Calculated results with some random noise added

{"formula": "monoclinic HfO2", "case": "first-neighbour pair formed by La substituting for Hf and Y occupying one Hf site", "xc": "approximate HSE06", "binding energy of the complex formed via La_Hf(-1) + Y_Hf(-1) → La_Hf–Y_Hf(-2) [eV]": -0.43}